Surrogate-model predictions

Formula & System & Functional & Remark & Donor ionization energy (+/0) [eV] \\
\hline
zinc blende Si0.5Ge0.5 & Sr-N pair (SrGe–NGe), ordered alloy phase & ML-estimated HSE06 & shallow levels aren't counted & 0.81 \\